orthorhombic neptunium silver magnesium sulfide NpAgMgS3 (Cmcm) was studied in ML-HSE06, where its predicted bandgap energy equals 1.72 eV.

monoclinic strontium tin mercury oxide Sr5SnHg4O10 (Cm) was studied in ML-HSE06, where its predicted bandgap energy equals 2.76 eV.

LiMnCl5 (P-1) was studied in ML-HSE06, where its predicted bandgap energy equals 1.28 eV.

monoclinic Ge3SW2 (Cm) was studied in ML-HSE06, where its predicted bandgap energy equals 0.00 eV.

Within ML-HSE06, orthorhombic Al3Li3Mg4S8Se2 (Pmn21) is found to have a predicted bandgap energy of 4.03 eV.

monoclinic Al2Rh2SeTe3 (C2) was studied in an ML model of an optimally tuned hybrid with spin-orbit coupling, where its predicted bandgap energy equals 0.79 eV.

tetragonal BiO8Ta2Y (I-4m2) was studied in ML-HSE06, where its predicted bandgap energy equals 4.52 eV.

Within ML-HSE06, monoclinic strontium yttrium telluride Sr3Y4Te8 (C2/m) is found to have a predicted bandgap energy of 0.00 eV.